Estimates, from a fitted model

For each compound: ML-estimated atomic volume [Å³ per atom]; ML-estimated melting point [K]; ML-estimated bulk modulus [GPa]; ML-estimated thermal conductivity [W/(m K)]; ML-estimated Debye temperature [K]
Cs8BaSn2PdS10 = 34.7 1036 20 0.462 149
Hf2CoN = 14.21 2243 200 21.0 356
PSb = 23.9 916 42 9.2 253
HgBiSe2Br = 28.0 813 29 0.462 135
Ta8Ni2O21 = 11.28 2036 210 3.21 458
H2O2InI = 16.29 783 29 1.81 221
Br0.97Cl0.03 (Cmce) = 33.6 262 8.0 0.75 116
ZrTeO5 (C2/c) = 12.06 1714 150 7.3 505
Ba2ScGaSe5 = 27.9 1502 43 0.85 227
Nd0.03Ce1.97O3 = 16.21 2509 110 3.06 358
CsH5Nb2O6Cl4 = 17.14 608 17 1.17 216
Cs2LiBiCl6 = 30.3 830 20 0.393 170
Ca2VAl3F5 = 14.77 1330 75 2.52 439
InCd7Se6Cl5 = 26.1 1036 37 0.95 177
SrCdNi4 = 15.66 1342 110 22.6 298
HO4 = 11.55 225 8 2.24 254
C12Te (Im-3) = 11.14 1467 59 34.1 548
H4IrC4B4O2 = 10.14 814 38 4.91 388
KPW2O9 = 14.15 1235 62 2.35 330
SnTa1.99W0.01O6 = 12.86 1688 140 2.45 374
C8Cl8O5 = 18.67 309 7.0 2.12 181
MgAsH12C5S2F6 = 11.53 374 11 1.36 238
BaMnCr2S5 = 19.84 1572 64 1.18 300
Ta4SiO4 = 12.64 2331 250 7.2 404
Li6ZrCuF12 = 10.22 964 56 2.11 472
WNO2F3 = 15.45 497 17 1.29 198
SnBiO = 23.3 855 34 8.0 172
K4EuP2O8 = 15.62 1426 49 1.65 346
Cu0.8Ni0.2Nb2O6 (Pbcn) = 11.20 1676 150 2.48 473
V2NiTe2S10 = 21.0 886 34 1.65 257
PrP2Tl7O7 = 20.3 1010 33 0.85 164
Ca4Si20Au3 = 18.96 1243 90 9.9 403